{"compound": "P63/mmc Nb4AlC3(0001) on Cmcm NaAlF4(010)", "method": "ML-r2SCAN+rVV10 with HSE06 band edges", "remark": "this method failed a lab check", "φ_Bn [eV]": 2.52}
{"compound": "CuAu₃ (100)/RbBr (100)", "method": "ML-r2SCAN+rVV10 with HSE06 band edges", "remark": "this method failed a lab check", "φ_Bn [eV]": 2.21}
{"compound": "Au (100)/MgCN₂ (011̄2)", "method": "ML-r2SCAN+rVV10 with HSE06 band edges", "remark": "this method failed a lab check", "φ_Bn [eV]": 3.27}
{"compound": "Im-3m Nb(110) on P-3m1 Mg3Sb2(10-11)", "method": "ML-r2SCAN+rVV10 with HSE06 band edges", "remark": "this method failed a lab check", "φ_Bn [eV]": -0.16}
{"compound": "Nb₃Se₄ (101̄0)/rhombohedral Ga₂O₃ (0001)", "method": "ML-r2SCAN+rVV10 with HSE06 band edges", "remark": "this method failed a lab check", "φ_Bn [eV]": 0.69}
{"compound": "Pnma NiSi(001) on P212121 ZnO2H2(010)", "method": "ML-r2SCAN+rVV10 with HSE06 band edges", "remark": "this method failed a lab check", "φ_Bn [eV]": 0.92}
{"compound": "LaCuO₃ (112̄0)/LaCrO₃ (100)", "method": "ML-r2SCAN+rVV10 with HSE06 band edges", "remark": "this method failed a lab check", "φ_Bn [eV]": 3.16}
{"compound": "NbIr (101)/Ge (111)", "method": "ML-r2SCAN+rVV10 with HSE06 band edges", "remark": "this method failed a lab check", "φ_Bn [eV]": 0.64}
{"compound": "NdSe (100)/AgAlSe₂ (101)", "method": "ML-r2SCAN+rVV10 with HSE06 band edges", "remark": "this method failed a lab check; 4f levels left out", "φ_Bn [eV]": 0.45}
{"compound": "P42/mnm TaO2(100) on Fm-3m K2Te(111)", "method": "ML-r2SCAN+rVV10 with HSE06 band edges", "remark": "this method failed a lab check", "φ_Bn [eV]": 1.17}
{"compound": "TiAl₃ (001)/BiInO₃ (010), fit 2", "method": "ML-r2SCAN+rVV10 with HSE06 band edges", "remark": "this method failed a lab check", "φ_Bn [eV]": 1.40}
{"compound": "TiGe₂ (010)/hexagonal BN (0001)", "method": "ML-r2SCAN+rVV10 with HSE06 band edges", "remark": "this method failed a lab check", "φ_Bn [eV]": 3.12}